To the reader: each result here is what a machine-learned model estimates the named functional would give, not a calculation or measurement. Some random noise has been added.

For a substitutional As atom at the interface between Ta2B (relaxed from COD 1511330) and Si(001) (remark: an idealized interface), ML-estimated r2SCAN gives the dopant segregation energy (best interface site relative to the semiconductor interior, negative if the interface is preferred) as -0.7 eV.
Property: bulk-to-interface segregation energy; system: substitutional Ga at the Si(001) face beneath a layer of Er (hcp) (remark: an idealized interface); ML-estimated r2SCAN value: -1.14 eV.
Property: interfacial segregation energy (energy at the preferred interface site, taking the semiconductor interior as zero); system: a single Hf interstitial at the interface that Si(111) forms with Rh (fcc) (remark: an idealized interface); ML-estimated r2SCAN value: -3.0 eV.
The entry for S occupying one Si site at the plane of contact between V3Ge and Si(111) (remark: an idealized interface) records the ML-estimated r2SCAN best-site segregation energy as -2.9 eV.
According to ML-estimated r2SCAN, the segregation energy per dopant atom for the Hf (hcp)/Si(110) heterointerface hosting a single Zr interstitial (remark: an idealized interface) equals about -2.59 eV.
For an interstitial Zr atom at the interface of Hf4CuSi4 (relaxed from COD 7213544) on SiGe(110) (remark: an idealized interface), the energy of segregation (dopant at the optimal interface site minus dopant in the semiconductor) at the ML-estimated r2SCAN level of theory is -3.97 eV.
The ML-estimated r2SCAN functional places the dopant segregation energy (positive if the dopant prefers the semiconductor interior to every interface site) for Se occupying one Si site placed at the Zr3Ga2 (relaxed from COD 1522710)-on-Si(001) interface (remark: an idealized interface) at -2.68 eV.
The solute segregation energy (energy with the dopant at its preferred interface site less that with it in the semiconductor) for the Zr_i defect located at the Si(111)/ZrIr3 (relaxed from COD 1523584) boundary (remark: an idealized interface), according to ML-estimated r2SCAN, is about -2.9 eV.
The segregation energy (energy change on moving the dopant from inside the semiconductor to its most stable interface site) obtained with ML-estimated r2SCAN for a single Mg atom replacing Si located at the Si(110)/Ni3Ge boundary (remark: an idealized interface) is about -2.75 eV.
Note that the ML-estimated r2SCAN segregation energy (negative when the best interface site is more stable than a site inside the semiconductor) for a single Ti interstitial at the buried interface of amorphous Hf0.5Zr0.5O1.45N0.36-covered Si(001) (remark: an idealized interface; a learned potential made the glass) is -2.6 eV.
For interstitial F placed at the Yb3Ge5 (AlB2 type with ordered vacancies)-on-Ge(111) interface (remark: an idealized interface), ML-estimated r2SCAN gives the segregation energy per atom (most stable interface position minus a position inside the semiconductor) as about -2.61 eV.
Modelling B at a site normally held by Si at the interface of Si(001) with an overlayer of amorphous Ba0.8La0.2O1.1 (remark: an idealized interface; a learned potential made the glass) with ML-estimated r2SCAN, one finds that the dopant segregation energy is -0.51 eV.
Result for the Er5Si3/Ge(001) interface with a single Hf interstitial (remark: an idealized interface), ML-estimated r2SCAN level, segregation energy (negative when the best interface site is more stable than a site inside the semiconductor): -2.79 eV.
The table lists the ML-estimated r2SCAN bulk-to-interface transfer energy (dopant energy at the best interface site minus that in the semiconductor) for the amorphous Ta0.6Si0.4O2.3/Si(001) heterointerface hosting the H interstitial (remark: an idealized interface; a learned potential made the glass) as -0.1 eV.
The energy of segregation (dopant at the optimal interface site minus dopant in the semiconductor) obtained with ML-estimated r2SCAN for the Sc interstitial at the Ge(111) face beneath a layer of Tl (hcp) (remark: an idealized interface) is about -1.3 eV.
The table lists the ML-estimated r2SCAN best-site segregation energy for one Te atom in place of a host Si atom at the SiGe(110) face beneath a layer of Ru (hcp) (remark: an idealized interface) as -2.22 eV.
Note that the ML-estimated r2SCAN dopant segregation energy (best interface site relative to the semiconductor interior, negative if the interface is preferred) for an extra Ag atom between lattice sites placed at the Mg-on-SiGe(110) interface (remark: an idealized interface) is -2.8 eV.
The best-site segregation energy obtained with ML-estimated r2SCAN for a single Bi atom replacing Ge at the junction of Ru2Si and Ge(111) (remark: an idealized interface) is -1.65 eV.
